Surrogate-model predictions for real and hypothetical materials

Compound; Symmetry; Case; Functional; Remark; Result
P; Cmce; substitutional C impurity, at the allowed chemical potentials that minimize its formation energy; ML-r2SCAN+rVV10 with HSE06 band edges; further charges may be stable; energy of defect formation with the Fermi level at the gap centre 1.71 eV
Cs2LiGaF6; P-3m1; -; ML-DFT (r2SCAN); -; hole eff. mass 19.4 m0